All results below come from a machine-learned surrogate that estimates what the named method would give; none is a calculation or measurement. Some random noise has been added.

Result for Ge substituting for In and a single vanadium atom replacing In on neighbouring sites in In2O3, surrogate HSE06 level, defect-pair binding energy (all species neutral, positive for attraction): -0.18 eV.
Checked the surrogate HSE06 pair stabilization energy (energy saved by combining two neutral defects into a neutral complex) for the first-neighbour pair formed by a single As atom replacing O and a single Ag interstitial in GeO2 (P42/mnm) and got 2.7 eV.
Here the binding energy for a complex of an interstitial S atom and an interstitial vanadium atom at nearest-neighbour separation in HfO2 (Pca21) (remark: all defects neutral) is given by surrogate HSE06 as 4.0 eV.
With exchange and correlation described by surrogate HSE06, the pairing energy (isolated neutral defects minus neutral pair, positive if bound) for GaAs (F-43m) containing the Mo-on-Ga substitution and Fe at an interstitial site as nearest neighbours is about 1.8 eV.
In this work, the pair binding energy (neutral charge states, negative if unbound) for Sc occupying one Be site adjacent to interstitial Na in BeO (P63mc) at the surrogate HSE06 level is 0.6 eV.
Within the surrogate HSE06 approximation, the pair binding energy (neutral charge states, negative if unbound) for an extra Sc atom between lattice sites paired with the H_i defect at nearest-neighbour distance in MoS2 (P63/mmc) takes the value 1.00 eV.
Based on surrogate HSE06, the neutral complex binding energy for one Co atom in place of a host Si atom with a single Zn atom replacing Si as its nearest neighbour in Si2N2O (Cmc21) is estimated at 1.5 eV.
For C (Fd-3m) containing Mo on a host lattice site and an extra Na atom between lattice sites as nearest neighbours, the binding energy (energy released when two neutral defects form a neutral pair) expected from surrogate HSE06 is 4.3 eV.
For an interstitial Hf atom directly beside interstitial Ag in ZnS (F-43m) (remark: all defects neutral), we find the surrogate HSE06 defect-defect binding energy to be 0.8 eV.
We consider a pair of adjacent defects in Y2O3 comprising Bi at a site normally held by Y and a single O vacancy (remark: all defects neutral), for which the surrogate HSE06 defect-defect binding energy is 1.74 eV.
Note on La at a site normally held by Mg as a nearest neighbour of a single Au interstitial in rock-salt MgO (remark: all defects neutral): defect-pair binding energy with surrogate HSE06 is 4.65 eV.
The value we adopt for the surrogate HSE06 neutral binding energy (referenced to the two isolated neutral defects, positive if pairing is favoured) of a vacancy left by a missing O atom with substitutional Bi on the Mg site as its nearest neighbour in MgO (Fm-3m) is 2.0 eV.
The surrogate HSE06 functional places the binding energy (neutral pair relative to its separate neutral parts, positive if bound) for Te at a site normally held by S and the Sr_Mo substitutional defect in adjacent positions in the monolayer MoS2 lattice at about 0.1 eV.
In the surrogate HSE06 description of Ru at a site normally held by C next to an interstitial Zr atom in C (Fd-3m), the pair dissociation energy (energy needed to split the neutral pair into isolated neutral defects) is 4.2 eV.
[surrogate HSE06] The binding energy (cost of moving the two defects far apart, all species neutral) for an interstitial Ag atom in the first coordination shell of O at a site normally held by S in MoS2 (P63/mmc) is 1.1 eV.
Entry for LaAlO3 (R-3c) containing an interstitial Zr atom and one W atom in place of a host Al atom as nearest neighbours: surrogate HSE06 neutral binding energy (referenced to the two isolated neutral defects, positive if pairing is favoured) = about 1.7 eV.
